- MgGa4GeP6 [C222], antisite germanium on the magnesium sublattice, at the allowed chemical potentials that minimize its formation energy: ML-r2SCAN+rVV10 with HSE06 band edges (remark: further charges may be stable) formation energy (EF = Eg/2) 0.82 eV
- AlCr2VS6 [R3], Sb on S's site, in the growth that favours it most: ML-r2SCAN+rVV10 with HSE06 band edges (remark: further charges may be stable) formation energy (EF = Eg/2) 2.10 eV
- Mg2TeSe [P-4m2], substitutional aluminum impurity at the magnesium site, at the allowed chemical potentials that minimize its formation energy: ML-r2SCAN+rVV10 with HSE06 band edges (remark: further charges may be stable) formation energy (EF = Eg/2) -0.15 eV
- wurtz-stannite Cu2HgSiSe4, substitutional lanthanum impurity at the mercury site, at the allowed chemical potentials that minimize its formation energy: ML-r2SCAN with HSE06 band edges (remark: further charges may be stable) formation energy (EF = Eg/2) 1.32 eV
- Ba2Nb2O7 [Cmc21], substitutional chlorine impurity at the oxygen site, at the allowed chemical potentials that minimize its formation energy: ML-r2SCAN with HSE06 band edges (remark: further charges may be stable) formation energy (EF = Eg/2) 0.50 eV
- MgCd3S4 [P-43m], interstitial S, in the growth that favours it most: ML-r2SCAN+rVV10 with HSE06 band edges (remark: further charges may be stable) formation energy (EF = Eg/2) 1.55 eV
- K2CrHf2S6 [P-1], substitutional selenium impurity at the sulfur site, at the allowed chemical potentials that minimize its formation energy: ML-r2SCAN with HSE06 band edges (remark: further charges may be stable) formation energy (EF = Eg/2) 0.26 eV
- Ba3SbN [P63/mmc], substitutional boron impurity at the nitrogen site, at the allowed chemical potentials that minimize its formation energy: ML-r2SCAN+rVV10 with HSE06 band edges (remark: further charges may be stable) formation energy (EF = Eg/2) 2.65 eV